Task: estimate the ML-r2SCAN result for the (102) surface plane of SrGeN2 in #122.
Answer: valence band maximum below the vacuum level 3.69 eV

Q: What does ML-r2SCAN+rVV10 give for the (110) surface plane of Np(BH4)4 in #137?
A: The valence band maximum below the vacuum level is 6.77 eV.

Task: estimate the ML-r2SCAN result for the (001) surface of K2SO4 in Pnma.
Answer: valence band maximum below the vacuum level 5.34 eV

Task: estimate the ML-r2SCAN+rVV10 result for the (011) surface of Na2Ca4AgBi2Sb in Amm2.
Answer: valence band maximum below the vacuum level 3.05 eV

Task: estimate the ML-r2SCAN+U+rVV10 result for the (110) surface plane of Mn2O3(OH) in #31.
Answer: valence band maximum below the vacuum level 6.07 eV

Task: estimate the ML-r2SCAN+rVV10 result for the (100) surface plane of Ba4P2S in #61.
Answer: valence band maximum below the vacuum level 2.57 eV

Task: estimate the ML-r2SCAN result for the (110) surface plane of BaBi3O4SI in #129.
Answer: valence band maximum below the vacuum level 4.85 eV

Q: What does ML-r2SCAN+rVV10 give for the (110) surface plane of PaIn2AuSeS3 in #5?
A: The valence band maximum below the vacuum level is 5.21 eV.